Within ML-r²SCAN, Sr6La4Ni10Ag12P9Pt13 (P-4m2) is found to have an elastic constant C<sub>12</sub> of 82 GPa.
Within ML-r2SCAN+rVV10, orthorhombic AsSe<sub>3</sub> (No. 63) is found to have an elastic constant C<sub>12</sub> of 17 GPa.
Within ML-r2SCAN+rVV10, triclinic C<sub>4</sub>H<sub>10</sub>GaClN<sub>2</sub>O (No. 2) is found to have an elastic constant C<sub>12</sub> of 9 GPa.
Within ML-r²SCAN, trigonal Ta<sub>2</sub>Co<sub>2</sub>Al (No. 145) is found to have an elastic constant C<sub>12</sub> of 150 GPa.
Within ML-r²SCAN, tetragonal ZrZn<sub>4</sub>HgPd<sub>6</sub> (No. 131) is found to have an elastic constant C<sub>12</sub> of 113 GPa.
Within ML-r²SCAN, trigonal Zr<sub>5</sub>Ga<sub>5</sub>Co<sub>4</sub>Ag<sub>5</sub>Au<sub>6</sub> (No. 164) is found to have an elastic constant C<sub>12</sub> of 108 GPa.
Within ML-r²SCAN, hexagonal SrPd<sub>9</sub>P<sub>5</sub> (No. 194) is found to have an elastic constant C<sub>12</sub> of 134 GPa.
Tm4P2SeTe (P1) was studied in ML-r²SCAN, where its elastic constant C<sub>12</sub> equals 39 GPa.
tetragonal Pd<sub>4</sub>Co<sub>4</sub>Te (No. 139) was studied in ML-r²SCAN, where its elastic constant C<sub>12</sub> equals 80 GPa.
monoclinic K<sub>2</sub>MnP<sub>2</sub>S<sub>6</sub> (No. 14) was studied in ML-r2SCAN+rVV10, where its elastic constant C<sub>12</sub> equals 16 GPa.
La4GeP2O (Cmcm) was studied in ML-r2SCAN+rVV10, where its elastic constant C<sub>12</sub> equals 41 GPa.
Sc5Pt2As (I4/mcm) was studied in ML-r²SCAN, where its elastic constant C<sub>12</sub> equals 76 GPa.